Estimated by a model fitted to DFT

Ta (110) deposited on α-silicon nitride-structured Si3N4 (10−10) by ML-predicted r2SCAN+rVV10 (remark: this method failed its lab check) -> ideal work of separation 3.42 J/m2
tetragonal TaAs (101) on a cubic Li2S (111) substrate by ML-predicted r2SCAN+rVV10 (remark: this method failed a lab check: work of separation) -> ideal work of separation 0.4 J/m2